Machine-learning estimates, not calculations

compound & symmetry & system & method & remark & result \\
\hline
rutile SnO2 & - & defect pair of a substitutional P impurity at the Sn site and a substitutional In impurity at the Sn site & ML-predicted DFT-HSE06 & - & binding energy (positive if they attract) (Fermi level at the valence band's top) 0.36 eV \\
Si & - & defect pair of a Ga substitutional and an Al substitutional & surrogate DFT-HSE06 & - & binding energy (positive if they attract) (Al_Si(-1) + Ga_Si(-1) + 2 h⁺ → Al_Si–Ga_Si(0)) 0.6 eV \\
ZrO2 & P21/c & W migration by the interstitial mechanism, monoclinic, charge +4 & ML-DFT-HSE06 & - & migration barrier 2.51 eV \\
HfZrO4 & Pc & Ag on Zr's site next to Ca on Hf's site, an ordered alloy & ML-estimated DFT-HSE06 & - & binding energy (positive if they attract) (Ag_Zr(-1) + Ca_Hf(-1) → Ag_Zr–Ca_Hf(-2)) 0.81 eV \\
4H-SiC & - & defect pair of the N interstitial and a substitutional Ag impurity at the C site & surrogate DFT-HSE06 & - & binding energy (positive if they attract) (Fermi level at the valence band's top) 0.68 eV \\
zinc-blende Si0.5Ge0.5 & F-43m & defect pair of a substitutional Sb impurity at the Si site and a substitutional Au impurity at the Si site, ordered alloy & surrogate DFT-HSE06 & shallow levels aren't counted & transition level above valence band (+1/0) 0.13 eV \\
bixbyite Y2O3 & - & defect pair of a substitutional Cl impurity at the O site and a substitutional C impurity at the O site & estimated DFT-HSE06 & shallow levels aren't counted & transition level above valence band (+3/+2) 2.71 eV \\
beta-Ga2O3 & C2/m & interstitial Ni next to interstitial vanadium (V, which isn't a vacancy) & ML-predicted DFT-HSE06 & shallow levels aren't counted & transition level below conduction band (+4/+3) 2.3 eV \\
AlN & - & defect pair of the vanadium interstitial and the Li interstitial & surrogate DFT-HSE06 & - & binding energy (positive if they attract) (Li_i(+1) + vanadium_i(-1) + e⁻ → Li_i–vanadium_i(-1)) 1.44 eV \\
C & Fd-3m & La on C's site next to Ru on C's site & ML-predicted DFT-HSE06 & shallow levels aren't counted & transition level above valence band (+3/+2) 0.52 eV \\
cubic Sc2O3 & Ia-3 & defect pair of the Cu interstitial and a substitutional N impurity at the O site & ML-estimated DFT-HSE06 & - & binding energy (positive if they attract) (N_O(-1) + Cu_i(-1) → N_O–Cu_i(-2)) 0.21 eV \\
corundum (Al2O3) & - & defect pair of a substitutional Mg impurity at the Al site and a substitutional Li impurity at the Al site & ML-estimated DFT-HSE06 & - & binding energy (positive if they attract) (Fermi level at mid-gap) -0.99 eV \\
hexagonal La2O3 & P-3m1 & vacancy of La next to interstitial Co & estimated DFT-HSE06 & - & binding energy (positive if they attract) (v_La(-3) + Co_i(+2) → v_La–Co_i(-1)) 2.19 eV \\
fluorite-type CoSi2 & Fm-3m & Si-vacancy-assisted migration of Si-site S & estimated DFT-r2SCAN & - & migration barrier 2.09 eV \\
ZnS & F-43m & Sr migration by the vacancy mechanism, zinc-blende, on Zn's site, paired with a vacancy of Zn, charge -2 & surrogate DFT-r2SCAN & - & migration barrier 1.87 eV \\
bixbyite In2O3 & Ia-3 & interstitial In next to interstitial Na & surrogate DFT-HSE06 & shallow levels aren't counted & transition level above valence band (+2/0) 2.59 eV \\
2H-WS2 & P63/mmc & defect pair of the Li interstitial and a substitutional Nb impurity at the W site & ML-estimated DFT-HSE06 & - & binding energy (positive if they attract) (Nb_W(-1) + Li_i(+1) → Nb_W–Li_i(0)) 0.46 eV \\
BN & F-43m & defect pair of a substitutional Zr impurity at the B site and a substitutional Mg impurity at the B site & ML-DFT-HSE06 & shallow levels aren't counted & transition level above valence band (+1/0) 0.45 eV \\
GaN & - & defect pair of the Ni interstitial and a substitutional C impurity at the Ga site & ML-predicted DFT-HSE06 & - & binding energy (positive if they attract) (between neutral defects) 1.54 eV \\
quartz (SiO2) & P3221 & defect pair of an O vacancy and a substitutional Na impurity at the Si site & estimated DFT-HSE06 & - & binding energy (positive if they attract) (Na_Si(-3) + v_O(0) → Na_Si–v_O(-3)) 1.21 eV \\
m-HfO2 & - & defect pair of a Hf vacancy and a substitutional La impurity at the Hf site & estimated DFT-HSE06 & shallow levels aren't counted & transition level above valence band (-3/-5) 2.56 eV \\
Ge & - & defect pair of a N substitutional and a Cr substitutional & estimated DFT-HSE06 & - & binding energy (positive if they attract) (Cr_Ge(0) + N_Ge(0) → Cr_Ge–N_Ge(0)) 0.85 eV \\
zircon-type HfSiO4 & I41/amd & migration of the P interstitial, 3+ charge state & ML-predicted DFT-HSE06 & - & migration barrier 1.77 eV \\
ZnTe & - & migration of the Br interstitial, 1- charge state & estimated DFT-r2SCAN & - & migration barrier 1 eV \\